Ni4AlCe in F-43m was studied in ML-r2SCAN meta-GGA, where its lead of parallel spins over the best other order equals 2 meV per magnetic atom.
Within ML-r2SCAN+rVV10, TlZn(PbO3)(OH) in P63/m is found to have a volume of 14.5 Å³ per atom.
Within ML-r2SCAN meta-GGA, Pt2Ir2AgAl3Y2 in P-4m2 is found to have a longitudinal sound speed of 4.48 km/s.
Within ML-r2SCAN + SOC, V2HfCaO8 in P-3m1 is found to have a conduction spin splitting coefficient α of 0.0000 eV Å.